Estimated by a model fitted to DFT

[surrogate HSE06] rhombohedral lanthanum aluminate [R3̄c, no. 167], complex of an O monovacancy and a Ba dopant on an Al site (remark: shallow levels aren't counted): transition level above valence band (+3/+2) = 0.81 eV
[ML-HSE06] aluminum nitride (AlN), complex of the Na interstitial and an Al monovacancy: binding energy (positive if they attract) (v_Al(-2) + Na_i(+1) → v_Al–Na_i(-1)) = 3.04 eV
[ML-HSE06] monoclinic gallium oxide, complex of the vanadium interstitial and a Be dopant on a Ga site: binding energy (positive if they attract) (Fermi level at the host's own trapped hole's level) = 1.06 eV
[surrogate HSE06] baddeleyite-type hafnium oxide, complex of a Ta dopant on a Hf site and a Br dopant on an O site (remark: shallow levels aren't counted): transition level above valence band (+1/0) = 4.64 eV